According to ML-r2SCAN with HSE06 band edges, O on P's site in InGa3P4 (P-43m) (in the growth that favours it most) (remark: further charges may be stable) has a formation energy with Fermi level at valence band top (charge -1) of 3.42 eV.

At the ML-r2SCAN+rVV10 with HSE06 band edges level, Au on Bi's site in Ba2CaBiSb (Cmc21) (in the growth that favours it most) (remark: further charges may be stable) shows a formation energy with Fermi level at valence band top (charge -1) of 2.10 eV.

According to ML-r2SCAN+rVV10 with HSE06 band edges, Sc on Ca's site in Ca6ScAgSnSe9 (Pmc21) (in the growth that favours it most) (remark: further charges may be stable) has a formation energy with Fermi level at valence band top (charge -1) of 2.67 eV.

According to ML-r2SCAN+rVV10 with HSE06 band edges, S on the Al site (SAl) in BeAl2S4 (#166) (in the growth that favours it most) (remark: further charges may be stable) has a formation energy with Fermi level at valence band top (charge -1) of 2.78 eV.